| formula | theory | remark | result |
|---|---|---|---|
| junction between Hg0.375Mg0.625Se and CdTe (substrate: AlAs0.6875Sb0.3125(001)) | ML-HSE06+SOC | this method failed a lab check | valence band discontinuity ΔEv (positive if higher in Hg0.375Mg0.625Se) -1.28 eV |
| junction between In0.75Al0.1875Ga0.0625As and In0.25Al0.75As (substrate: AlSb(001)) | ML-HSE06+SOC | this method failed a lab check | valence band discontinuity ΔEv (positive if higher in In0.75Al0.1875Ga0.0625As) 0.10 eV |
| junction between Si0.0625Ge0.9375 and Si0.3125Ge0.6875 (substrate: ZnSe0.9375Te0.0625(001)) | ML-HSE06+SOC | this method failed a lab check | valence band discontinuity ΔEv (positive if higher in Si0.0625Ge0.9375) 0.16 eV |
| junction between In0.3125Al0.3125Ga0.375As0.3125P0.6875 and AlAs0.9375Sb0.0625 (substrate: InP(001)) | ML-HSE06+SOC | this method failed a lab check | valence band discontinuity ΔEv (positive if higher in In0.3125Al0.3125Ga0.375As0.3125P0.6875) 0.05 eV |
| In0.9375Ga0.0625As/In0.6875Al0.125Ga0.1875As0.75Sb0.25 on In0.75Al0.25As(001) | ML-HSE06+SOC | this method failed a lab check | valence band discontinuity ΔEv (positive if higher in In0.9375Ga0.0625As) -0.18 eV |
| junction between GaAs0.3125Sb0.6875 and Al0.1875Ga0.8125As0.5Sb0.5 (substrate: InP(001)) | ML-HSE06+SOC | this method failed a lab check | valence band discontinuity ΔEv (positive if higher in GaAs0.3125Sb0.6875) 0.28 eV |
| junction between Al0.5Ga0.5As and AlAs0.625Sb0.375 (substrate: InP(001)) | ML-HSE06+SOC | this method failed a lab check | valence band discontinuity ΔEv (positive if higher in Al0.5Ga0.5As) -0.01 eV |
| junction between GaAs0.25P0.75 and In0.3125Al0.6875As (substrate: InP(001)) | ML-HSE06+SOC | this method failed a lab check | valence band discontinuity ΔEv (positive if higher in GaAs0.25P0.75) 0.34 eV |
| junction between Zn0.375Mg0.625Se0.625Te0.375 and In0.5625Al0.4375As (substrate: GaSb(001)) | ML-HSE06+SOC | this method failed a lab check | valence band discontinuity ΔEv (positive if higher in Zn0.375Mg0.625Se0.625Te0.375) -0.72 eV |
| junction between AlAs0.875P0.125 and Hg0.5Zn0.5S (substrate: GaAs(110)) | ML-HSE06+SOC | this method failed a lab check | valence band discontinuity ΔEv (positive if higher in AlAs0.875P0.125) 0.57 eV |
| junction between InP and In0.25Al0.375Ga0.375As0.75P0.25 (substrate: CdS0.9375Te0.0625(110)) | ML-HSE06+SOC | this method failed a lab check | valence band discontinuity ΔEv (positive if higher in InP) -0.29 eV |
| junction between Hg0.0625Mg0.9375S and In0.8125Al0.1875As0.9375P0.0625 (substrate: GaAs(110)) | ML-HSE06+SOC | this method failed a lab check | valence band discontinuity ΔEv (positive if higher in Hg0.0625Mg0.9375S) -2.43 eV |
| junction between GaAs and In0.125Al0.875As0.375P0.625 (substrate: GaAs(001)) | ML-HSE06+SOC | this method failed a lab check | valence band discontinuity ΔEv (positive if higher in GaAs) 0.73 eV |
| junction between In0.4375Ga0.5625As and In0.5Al0.5As (substrate: InP(001)) | ML-HSE06+SOC | this method failed a lab check | valence band discontinuity ΔEv (positive if higher in In0.4375Ga0.5625As) 0.29 eV |
| Al0.9375Ga0.0625As0.6875P0.3125/GaAs0.5625P0.4375 on AlP(001) | ML-HSE06+SOC | this method failed a lab check | valence band discontinuity ΔEv (positive if higher in Al0.9375Ga0.0625As0.6875P0.3125) -0.48 eV |
| Al0.75Ga0.25As0.25Sb0.75/In0.5625Ga0.4375Sb on InP(001) | ML-HSE06+SOC | this method failed a lab check | valence band discontinuity ΔEv (positive if higher in Al0.75Ga0.25As0.25Sb0.75) -0.72 eV |